Rough figures, taken from calculations and perturbed at random.

With exchange and correlation described by approximate HSE06 with spin–orbit coupling, the electron Schottky barrier shift Δφ<sub>Bn</sub> for Sb for Si in plane 3 (site 1, with 4 Si as neighbours) at a contact of amorphous Mo0.33Si0.67 on Si, sample 2 is about -0.44 eV.
Next is a Σ19(331) grain boundary in Rh with H in hole 2 and Si for its tight atom, where approximate r²SCAN (Ansatz, on a learned potential's structure, mesh ang: 48) puts the per-defect segregation energy at about -0.4 eV.
Entry for a Mg<sub>Al</sub>-O<sub>N</sub> pair in wurtzite aluminum nitride (P6<sub>3</sub>mc): approximate hybrid DFT (HSE06) complex binding energy (energy released on pairing) for neutral defects = about 5.77 eV.
Approximate hybrid DFT (HSE06) predicts the metastable trap depth E<sub>c</sub> − E<sub>t</sub> (3-/4-) for a Ga<sub>Hf</sub>-N<sub>O</sub> pair in monoclinic ordered Hf<sub>0.5</sub>Zr<sub>0.5</sub>O<sub>2</sub> (Pc, alloy with ordered site occupancy) (remark: Ga_Hf–N_O(-4) can rearrange into a lower defect; some electrons of Ga_Hf–N_O(-4) may be the host's own; the host may rearrange around Ga_Hf–N_O(-4)) to be about 0.02 eV.
